Surrogate-model predictions for possibly hypothetical materials.

Calculations on La3Pd on amorphous SiO2 with ML-r2SCAN (remark: a learned potential made the glass; this method failed a lab check) yield an EWF of 3.12 eV.